compound, space group, method, cohesive energy per atom with spin-orbit coupling (SOC) [eV per atom]
Ca₂AuCuAl₄, "Amm2, No. 38", ML-DFT (r2SCAN), 3.72
CaLaIn, "I4/mmm, No. 139", ML-DFT (r2SCAN), 3.21
Ag₂HgGeS₄, "I4̄2m, No. 121", ML-r2SCAN+rVV10, 3.17
CaIrAl₂, "R3m, No. 160", ML-DFT (r2SCAN), 4.63
RhIrCuSi, "F4̄3m, No. 216", ML-DFT (r2SCAN), 5.53
Nb3Ir5B2, P4/mbm, ML-DFT (r2SCAN), 6.98
NiTeTaSe₃, "P2₁/m, No. 11", ML-DFT (r2SCAN), 4.22
In₄Pb₂Se, "R3̄m, No. 166", ML-r2SCAN+rVV10, 2.53
Sc6VW5, Immm, ML-DFT (r2SCAN), 5.40
Mg2BiSb, P-4m2, ML-r2SCAN+rVV10, 2.29
Th₄AuAsO₂, "P2/m, No. 10", ML-r2SCAN+rVV10, 6.53
Y3Ir2Au3Sn, Amm2, ML-DFT (r2SCAN), 5.13
Bi2PdO4, P4/ncc, ML-DFT (r2SCAN), 3.66
Ba₃Ti₃YO₈, "R3̄m, No. 166", ML-r2SCAN+rVV10, 6.33
Ti₅AuSb₂, "I4/mcm, No. 140", ML-DFT (r2SCAN), 4.53
Zn(NH₃)₂Br₂, "P4/mnc, No. 128", ML-r2SCAN+rVV10, 3.17